These calculated values have been blurred a little, so none is exact.

The transition level above valence band (+2/+1) for the (La_Ca + V_Ca) complex in calcium difluoride (Fm-3m, no. 225) (remark: the host may rearrange around La_Ca–v_Ca(+2); a lower state of La_Ca–v_Ca(+2) may be missing; the host may rearrange around La_Ca–v_Ca(+1)), according to approximate r2SCAN, is -0.72 eV.
Our approximate r2SCAN estimate of the transition level above valence band (+5/+4) for the (N_O + Si_Hf) complex in zircon-type hafnium(IV) silicate (remark: N_O–Si_Hf(+5) may not be converged; N_O–Si_Hf(+4) may not be converged) is -0.5 eV.
Our approximate r2SCAN estimate of the transition level above valence band (0/-1) for the (S_P + V_In) complex in zinc-blende indium monophosphide (remark: S_P–v_In can rearrange into a lower defect) is -0.22 eV.
Turning to Li on Mg's site next to interstitial H in MgO (Fm-3m), the approximate HSE06 transition level above valence band (0/-2) amounts to 5.55 eV.
System: B on Si's site next to P on Si's site in alpha-quartz SiO2 (P3221); functional: approximate HSE06; transition level above valence band (+1/0): 0.97 eV.
Question: For the (C_O + Mg_Al) complex in α-aluminum(III) oxide (R-3c, no. 167), what is the transition level above valence band (-1/-2) in approximate r2SCAN? Answer: about 4.0 eV.
Note on the (V_La + V_O) complex in hexagonal lanthanum sesquioxide (P-3m1, no. 164): transition level above valence band (-2/-3) with approximate HSE06 is about 4.9 eV.
